A fitted model's guesses for real and hypothetical materials (not simulated directly).

When V_Ga in GaHg2AgS4 [Pmn21] (in the growth environment that most promotes this defect) is calculated with ML-r2SCAN with HSE06 band edges (remark: further charges may be stable), the formation energy with Fermi level in mid gap is 1.66 eV.
When Nd_Li in lithium ditungstate [P-1] (in the growth environment that most promotes this defect) is calculated with ML-r2SCAN with HSE06 band edges (remark: further charges may be stable), the formation energy with Fermi level in mid gap is -0.02 eV.
When Tb_Zn in zinc(II) oxide [P63mc] is calculated with an ML model of the study of a defect (r2SCAN, against HSE06's band edges) (remark: further charges may be stable), the defect's formation energy in mid-gap, under the growth that favours it is -0.29 eV.
When V_Si in ZnSiSbP [I212121] (in the growth environment that most promotes this defect) is calculated with ML-r2SCAN with HSE06 band edges (remark: further charges may be stable), the formation energy with Fermi level in mid gap is 1.65 eV.
We ran ML-r2SCAN+rVV10 with HSE06 band edges on N_S in In2Ag2Te3S [C2] (in the growth environment that most promotes this defect) (remark: further charges may be stable) and found that its formation energy with Fermi level in mid gap is 2.94 eV.
We ran ML-r2SCAN with HSE06 band edges on V_O in Ba2P2TeO9 [P-1] (in the growth environment that most promotes this defect) (remark: further charges may be stable) and found that its formation energy with Fermi level in mid gap is 2.22 eV.
We ran ML-r2SCAN with HSE06 band edges on O_i in yttrium pyrogermanate [C2/m] (in the growth environment that most promotes this defect) (remark: further charges may be stable) and found that its formation energy with Fermi level in mid gap is 1.94 eV.
When Nd on Y's site in YZnAsO [P4/nmm] (in the growth that favours it most) is calculated with ML-r2SCAN with HSE06 band edges (remark: further charges may be stable), the formation energy with Fermi level in mid gap is 0.01 eV.
When Zn on In's site in Ba3In2O6 [I4/mmm] (in the growth that favours it most) is calculated with ML-r2SCAN with HSE06 band edges (remark: further charges may be stable), the formation energy with Fermi level in mid gap is 0.79 eV.
We ran an ML model of the study of a defect (r2SCAN, against HSE06's band edges) on Be_i in cadmium selenide [F-43m] (remark: further charges may be stable) and found that its defect's formation energy in mid-gap, under the growth that favours it is 0.58 eV.
We ran ML-r2SCAN with HSE06 band edges on Co_Mg in TaMgGdSrO6 [Pc] (in the growth environment that most promotes this defect) (remark: further charges may be stable) and found that its formation energy with Fermi level in mid gap is 0.30 eV.
We ran an ML model of the study of a defect (r2SCAN+rVV10, against HSE06's band edges) on H_i in PtCa3Sb2 [Pnma] (remark: further charges may be stable) and found that its defect's formation energy in mid-gap, under the growth that favours it is 0.53 eV.
When Pd_O in WLu2O6 [P212121] (in the growth environment that most promotes this defect) is calculated with ML-r2SCAN with HSE06 band edges (remark: further charges may be stable), the formation energy with Fermi level in mid gap is 2.40 eV.
When H on O's site in C15H17NO3 [P21] (in the growth that favours it most) is calculated with ML-r2SCAN+rVV10 with HSE06 band edges (remark: further charges may be stable), the formation energy with Fermi level in mid gap is 1.40 eV.
We ran ML-r2SCAN+rVV10 with HSE06 band edges on H_i in tin(II) sulfide [Pnma] (in the growth environment that most promotes this defect) (remark: further charges may be stable) and found that its formation energy with Fermi level in mid gap is 1.50 eV.
When F_Se in WSnCu6Se8 [F-43m] (in the growth environment that most promotes this defect) is calculated with ML-r2SCAN with HSE06 band edges (remark: further charges may be stable), the formation energy with Fermi level in mid gap is 1.14 eV.
When Li_Cd in Cd3MgS4 [P-43m] is calculated with an ML model of the study of a defect (r2SCAN+rVV10, against HSE06's band edges, with one trapped carrier's self-interaction removed) (remark: further charges may be stable), the defect's formation energy in mid-gap, under the growth that favours it is 0.42 eV.
We ran ML-r2SCAN with HSE06 band edges on Ni on Zr's site in MgZrN2 [R-3m] (in the growth that favours it most) (remark: further charges may be stable) and found that its formation energy with Fermi level in mid gap is 3.35 eV.
When Cd_In in InGa3P4 [P-43m] is calculated with an ML model of the study of a defect (r2SCAN, against HSE06's band edges) (remark: further charges may be stable), the defect's formation energy in mid-gap, under the growth that favours it is 0.13 eV.
We ran ML-r2SCAN with HSE06 band edges on Br on Se's site in Al2Se3 [Cc] (in the growth that favours it most) (remark: further charges may be stable) and found that its formation energy with Fermi level in mid gap is 0.63 eV.
We ran ML-r2SCAN with HSE06 band edges on interstitial Y in Y2Sc2CdHgS8 [Fd-3m] (in the growth that favours it most) (remark: further charges may be stable) and found that its formation energy with Fermi level in mid gap is 0.34 eV.
We ran ML-r2SCAN+rVV10 with HSE06 band edges on Sb_In in Al4InSb5 [Imm2] (in the growth environment that most promotes this defect) (remark: further charges may be stable) and found that its formation energy with Fermi level in mid gap is 1.44 eV.
When F on Te's site in Ge3SiTe5 [P21/c] is calculated with an ML model of the study of a defect (r2SCAN, against HSE06's band edges) (remark: further charges may be stable), the defect's formation energy in mid-gap, under the growth that favours it is 1.23 eV.
When V_Cd in Cd2PCl2 [P21/c] (in the growth environment that most promotes this defect) is calculated with ML-r2SCAN+rVV10 with HSE06 band edges (remark: further charges may be stable), the formation energy with Fermi level in mid gap is 0.86 eV.